Machine-learning estimates, not calculations

Ti2C(100) [Fd-3m]/AgAlSe2(101) [I-42d]; surrogate r2SCAN+rVV10 (remark: this method failed a lab check: work of separation); interfacial work of separation 2.02 J/m²
ZrRu(111) [Pm-3m]/YSi2(10-10) [P6/mmm]; surrogate r2SCAN+rVV10; interfacial work of separation 4.56 J/m²
Fm-3m PbTe(110) on P-4m2 InGaSb2(100) [zincblende (110)]; surrogate r2SCAN+rVV10; interfacial work of separation 0.81 J/m²
BP(100) [F-43m]/Si(111) [Fd-3m]; surrogate r2SCAN+rVV10; interfacial work of separation 2.8 J/m²